{"formula": "amorphous Al76Si21Ti3 oxide", "xc": "an ML model of a learned potential", "density [g/cm³]": 2.78}
{"formula": "amorphous Si17.3Mg15.4Ti5.8O61.5", "xc": "an ML model of a learned potential", "density [g/cm³]": 2.76}
{"formula": "amorphous Mg23.1Si15.9Y6.4O35N19.7", "xc": "an ML model of a learned potential", "density [g/cm³]": 3.31}
{"formula": "amorphous germanium-antimony-tellurium-selenium (20 at.% Ge, 24 at.% Sb, 19 at.% Te and 37 at.% Se)", "xc": "an ML model of a learned potential", "density [g/cm³]": 5.17}
{"formula": "amorphous Si31.7Ta2.5Sc1.1O51.8N12.9", "xc": "an ML model of a learned potential", "density [g/cm³]": 2.85}
{"formula": "amorphous As27Ge7Se44Te22", "xc": "an ML model of a learned potential", "density [g/cm³]": 4.56}
{"formula": "amorphous silicon-antimony-selenium (5 at.% Si, 7 at.% Sb and 88 at.% Se)", "xc": "an ML model of a learned potential", "density [g/cm³]": 4.15}
{"formula": "amorphous Si31.4Y2.4O66.3", "xc": "an ML model of a learned potential", "density [g/cm³]": 2.35}